# Output of a DFT surrogate (not calculations)

With ML-r2SCAN+rVV10, we obtain for a Ta<sub>3</sub>Al<sub>2</sub>C(110) [P4<sub>1</sub>32]/Nb<sub>3</sub>Pt(110) [Pm-3n] stack (remark: this method failed a lab check) a W<sub>sep</sub> of 5.09 J/m2.

With ML-r2SCAN+rVV10, we obtain for R-3 Pd20Te7(11-20) on R-3m MgCN2(01-12) (remark: this method failed a lab check) a W<sub>sep</sub> of 0.60 J/m2.

With ML-r2SCAN+rVV10, we obtain for a germanium monosulfide (001) [Pnma]/Sb<sub>2</sub>Te<sub>2</sub>Se(0001) [R-3m] stack (remark: this method failed a lab check) a W<sub>sep</sub> of 0.28 J/m2.

Calculations on P63/m Ca5P3O12F(0001) on P63mc AlP(10-10) with ML-r2SCAN+rVV10 (remark: this method failed a lab check) yield a W<sub>sep</sub> of 0.91 J/m2.

With ML-r2SCAN+rVV10, we obtain for Fm-3m ScS(100) on P63/mmc V2AlC(0001) (remark: this method failed a lab check) a W<sub>sep</sub> of 2.51 J/m2.

Calculations on a calcium fluoride (110) [Fm-3m]/scandium nitride (100) [Fm-3m] stack with ML-r2SCAN+rVV10 (remark: this method failed a lab check) yield a W<sub>sep</sub> of 0.82 J/m2.

With ML-r2SCAN+rVV10, we obtain for a chromium aluminum carbide (0001) [P6<sub>3</sub>/mmc]/RbTmO<sub>2</sub>(10-14) [R-3m] stack, lattice match 2 (remark: this method failed a lab check) a W<sub>sep</sub> of 1.11 J/m2.

With ML-r2SCAN+rVV10, we obtain for an indium nitride (10-10) [P6<sub>3</sub>mc]/copper(110) [Fm-3m] stack (remark: this method failed a lab check) a W<sub>sep</sub> of 2.33 J/m2.

Calculations on a barium hydride (100) [Pnma]/barium oxide (100) [Fm-3m] stack with ML-r2SCAN+rVV10 (remark: this method failed a lab check) yield a W<sub>sep</sub> of 0.57 J/m2.

With ML-r2SCAN+rVV10, we obtain for an aluminum antimonide (110) [F-43m]/V<sub>8</sub>N(110) [P4<sub>2</sub>/mnm] stack, lattice match 2 (remark: this method failed a lab check) a W<sub>sep</sub> of 2.84 J/m2.

With ML-r2SCAN+rVV10, we obtain for an antimony(0001) [R-3m]/diplatinum silicide (112) [I4/mmm] stack (remark: this method failed a lab check) a W<sub>sep</sub> of 1.31 J/m2.

With ML-r2SCAN+rVV10, we obtain for an argon(100) [Fm-3m]/silicon(111) [Fd-3m] stack, lattice match 2 (remark: this method failed a lab check) a W<sub>sep</sub> of 0.17 J/m2.

Calculations on a cadmium metaarsenate (10-11) [P-31m]/tellurium(10-10) [P3<sub>1</sub>21] stack with ML-r2SCAN+rVV10 (remark: this method failed a lab check) yield a W<sub>sep</sub> of 0.37 J/m2.

Calculations on a potassium aurate (001) [Pmmm]/silicon(100) [Fd-3m] stack with ML-r2SCAN+rVV10 (remark: this method failed a lab check) yield a W<sub>sep</sub> of 0.40 J/m2.

Calculations on a SrHg(110) [Pm-3m]/boron phosphide (111)B [F-43m] stack, lattice match 2 with ML-r2SCAN+rVV10 (remark: this method failed a lab check) yield a W<sub>sep</sub> of 1.99 J/m2.

With ML-r2SCAN+rVV10, we obtain for a Mo<sub>2</sub>GaC(0001) [P6<sub>3</sub>/mmc]/molybdenum ditelluride (0001) [P6<sub>3</sub>/mmc] stack, lattice match 2 (remark: this method failed a lab check) a W<sub>sep</sub> of 1.77 J/m2.